{"formula": "Al0.42Si0.39La0.16Sr0.03O1.68 glass", "xc": "an ML model of a learned potential", "mass density (ρ) [g/cm^3]": 3.3}
{"formula": "HfGeSi", "sg": "Cmcm", "xc": "ML-r2SCAN", "resistivity ρ at 300 K [uOhm cm]": 18}
{"formula": "SrTb2O4", "sg": "Fd-3m", "case": "at 300 K", "xc": "ML-r2SCAN", "lattice thermal conductivity without isotope scattering [W/mK]": 12}
{"formula": "face-centered cubic gold", "case": "isolated Al impurity", "xc": "ML-r2SCAN", "impurity solution energy relative to its pure element [eV]": -0.8}
{"formula": "La2Rh3AgAs4 (lanthanum rhodium silver arsenide)", "sg": "P-4m2", "xc": "ML-r2SCAN", "G-modulus [GPa]": 43}
{"formula": "tricalcium diborate", "sg": "Pnnm", "case": "migration of the calcium interstitial, ion charge: 2, path: the easiest", "xc": "ML-HSE06 on a learned potential's paths", "activation energy for migration [eV]": 0.7}
{"formula": "GaAl2Sr2Si5N11", "sg": "Cc", "xc": "ML-DD-r2SCANH", "estimated bandgap energy [eV]": 5.6}
{"formula": "Mg3Pt4Al", "sg": "I4/mmm", "xc": "ML-r2SCAN", "estimated bandgap energy [eV]": 0.0}
{"formula": "hexagonal MoS2(0001)/TiAl(110), coincidence cell 3", "xc": "ML-r2SCAN+rVV10", "remark": "this method failed a lab check", "W_sep [J/m^2]": 1.2}
{"formula": "intermetallic Ba2AgSn3", "sg": "Fmmm", "xc": "ML-r2SCAN", "unscreened plasma frequency [eV]": 1.3}
{"formula": "In3Be on amorphous HfSiO4", "xc": "ML-r2SCAN", "remark": "a learned potential made the glass; this method failed a lab check", "effective work function (EWF) [eV]": 4.1}
{"formula": "Pt", "sg": "Fm-3m", "case": "dilute La solute", "xc": "ML-r2SCAN", "impurity solution energy relative to its pure element [eV]": -2.5}
{"formula": "Pt2B(0001)/Po(110)", "xc": "ML-r2SCAN+rVV10", "remark": "this method failed a lab check", "W_sep [J/m^2]": 1.9}
{"formula": "Hf3GeO8", "sg": "P-43m", "case": "Br_O, in the growth that favours it most", "xc": "ML-r2SCAN with HSE06 band edges", "remark": "further charges may be stable", "energy of defect formation with the Fermi level at the gap centre [eV]": 3.4}
{"formula": "TiIr–Si(111) interface, with interfacial In", "xc": "ML-r2SCAN with HSE06 band edges", "remark": "this method failed a lab check", "electron barrier height [eV]": 0.5}
{"formula": "Ru2SrNa6Ba3O12", "sg": "P4212", "case": "(001) face, from the bulk band edges", "xc": "ML-r2SCAN", "IP [eV]": 2.7}